Estimates for ideal, clean interfaces

{"compound": "P-3m1 Ti2O(0001) on P63mc MoN(10-11)", "method": "ML-r²SCAN+rVV10", "ideal work of separation [J/m²]": 5.43}
{"compound": "I-42d AgInSe2(110) on Fd-3m C(110)", "method": "ML-r²SCAN+rVV10", "ideal work of separation [J/m²]": 1.47}
{"compound": "fcc Au(111)/cubic Mo3Ge(100) junction", "method": "ML-r²SCAN+rVV10", "ideal work of separation [J/m²]": 3.09}
{"compound": "δ-NbN(100)/cubic TaIr3(100) junction", "method": "ML-r²SCAN+rVV10", "ideal work of separation [J/m²]": 3.79}
{"compound": "Td-WTe2(001)/tetragonal WB(112) junction", "method": "ML-r²SCAN+rVV10", "ideal work of separation [J/m²]": 0.97}
{"compound": "cubic MgPd(111)/cubic YMg(110) junction", "method": "ML-r²SCAN+rVV10", "ideal work of separation [J/m²]": 2.85}
{"compound": "hcp Lu(0001)/tetragonal SrNb4O6(001) junction", "method": "ML-r²SCAN+rVV10", "ideal work of separation [J/m²]": 2.34}
{"compound": "α-Ti3SiC2(0001)/rhombohedral KBrO3(11-20) junction", "method": "ML-r²SCAN+rVV10", "remark": "this method failed a lab check: work of separation", "ideal work of separation [J/m²]": 7.97}
{"compound": "orthorhombic Pt2Ge3(100)/cubic LaS(100) junction", "method": "ML-r²SCAN+rVV10", "ideal work of separation [J/m²]": 1.95}
{"compound": "tetragonal Sr3Ti2O7(001)/tetragonal XeF2(101) junction", "method": "ML-r²SCAN+rVV10", "ideal work of separation [J/m²]": 0.41}
{"compound": "Pm-3m LaPb3(110) on Pnma YF3(101)", "method": "ML-r²SCAN+rVV10", "remark": "this method failed a lab check: work of separation", "ideal work of separation [J/m²]": 0.57}
{"compound": "fcc Co(111)/orthorhombic TiSi(001) junction", "method": "ML-r²SCAN+rVV10", "ideal work of separation [J/m²]": 3.66}
{"compound": "C2/m Ni3Sn4(100) on R-3m LiRhO2(0001)", "method": "ML-r²SCAN+rVV10", "remark": "this method failed a lab check: work of separation", "ideal work of separation [J/m²]": 1.47}
{"compound": "cubic ScB12(110)/cubic LaZn(110) junction", "method": "ML-r²SCAN+rVV10", "ideal work of separation [J/m²]": 3.58}
{"compound": "hexagonal CuS(0001)/fcc Pt(100) junction", "method": "ML-r²SCAN+rVV10", "ideal work of separation [J/m²]": 2.28}
{"compound": "cubic Na2Se(110)/cubic RbCl(100) junction", "method": "ML-r²SCAN+rVV10", "ideal work of separation [J/m²]": 0.39}